Properties predicted by machine learning for possibly hypothetical materials (not first-principles results)

Calculations on Ac2CoHfO6 (actinium cobalt hafnium oxide) (space group #14) with ML-r²SCAN+U yield a bulk elastic modulus of 158 GPa. With ML-r²SCAN+rVV10, we obtain for Zr8Nb8AlGe7 (zirconium niobium aluminum germanide) (space group #12) a bulk elastic modulus of 156 GPa. Calculations on MgFe2CoTe12Au2 (space group #123) with ML-r²SCAN yield a bulk elastic modulus of 51 GPa. With ML-r²SCAN, we obtain for Tl2Zr3HS6 (space group #193) a bulk elastic modulus of 48 GPa. With ML-r²SCAN, we obtain for intermetallic La2Rh2Ag (space group #127) a bulk elastic modulus of 85 GPa. Calculations on Fr3MoF6 (francium molybdenum fluoride) (space group #225) with ML-r²SCAN+U yield a bulk elastic modulus of 30 GPa. Calculations on PdZn3 (space group Pm-3m) with ML-r²SCAN yield a bulk elastic modulus of 133 GPa. Calculations on Cs2Cu2TiSe4 (cesium copper titanium selenide) (space group #132) with ML-r²SCAN yield a bulk elastic modulus of 31 GPa. Calculations on La2Au (space group P63/mmc) with ML-r²SCAN yield a bulk elastic modulus of 45 GPa. Calculations on Pt2FeAu4Ge (space group R-3m) with ML-r²SCAN yield a bulk elastic modulus of 161 GPa. Calculations on Ta2NbVCr2Co2 (space group #44) with ML-r²SCAN yield a bulk elastic modulus of 223 GPa. Calculations on AlZnIn2GeN5 (space group C2221) with ML-r²SCAN yield a bulk elastic modulus of 169 GPa. With ML-r²SCAN, we obtain for intermetallic AuPt5 (space group #123) a bulk elastic modulus of 245 GPa. Calculations on CaCeAl10Au4 (space group Immm) with ML-r²SCAN yield a bulk elastic modulus of 98 GPa. Calculations on intermetallic SrRu3 (space group #166) with ML-r²SCAN yield a bulk elastic modulus of 115 GPa. Calculations on intermetallic Y3Sn4 (space group #63) with ML-LDA yield a bulk elastic modulus of 73 GPa. With ML-r²SCAN+rVV10, we obtain for Cs2Tl4Cd9Cl24 (cesium thallium cadmium chloride) (space group #1) a bulk elastic modulus of 25 GPa. Calculations on NaAc7Hf6N14 (space group R-3) with ML-r²SCAN yield a bulk elastic modulus of 151 GPa. Calculations on Th2CoSn3 (space group P6/mmm) with ML-r²SCAN yield a bulk elastic modulus of 91 GPa. Calculations on AuSnAs2 (space group C2/m) with ML-r²SCAN yield a bulk elastic modulus of 75 GPa. Calculations on intermetallic CaHfCu2Sn2 (space group #156) with ML-r²SCAN yield a bulk elastic modulus of 81 GPa. Calculations on intermetallic Pd5NiBe3 (space group #107) with ML-r²SCAN yield a bulk elastic modulus of 186 GPa. Calculations on Ca3HfSnI3 (calcium hafnium tin iodide) (space group #187) with ML-r²SCAN yield a bulk elastic modulus of 29 GPa. Calculations on La2Pd3PtP4 (lanthanum palladium platinum phosphide) (space group #115) with ML-r²SCAN yield a bulk elastic modulus of 135 GPa.